Estimates, from a fitted model

# ML-estimated average atomic volume [Å³]; ML-estimated Debye temperature [kelvins]; ML-estimated bulk modulus [gigapascals]; ML-estimated enthalpy of formation from the elements [eV atom⁻¹]; ML-estimated melting point [K]
Al5GeH11C3 is 11.07 501 32.1 -0.16 720
BaPr2Al2CoO8 is 12.95 442 128 -3.21 1900
Mg3CN is 12.38 700 113 -0.52 1700
NaTlSe4 is 27.3 154 22.1 -0.43 660
Pnma KCdAs is 27.4 217 32.0 -0.51 1100
P2_1 SiH10B4O4 is 9.67 329 11.9 -0.92 370
Na7Nb3 is 29.7 203 19.4 0.24 740
BaSbBrO2 is 22.1 203 38.5 -2.21 1200
InC7F3 is 14.17 241 17.4 -0.48 740
CsKCr2O7 is 18.02 214 19.4 -1.95 740
Ag2Co3SbS8 is 18.01 297 79 -0.40 1100
CsHSeO4 is 17.73 188 17.3 -1.29 620
K2H2RuS5 is 21.9 203 17.0 -0.68 670
BaCaSi is 32.8 245 33.0 -0.50 1500
K2Ga0.2Al0.8P2 is 27.6 256 26.6 -0.69 1100
Ta3Pt2 is 16.67 278 268 -0.52 2500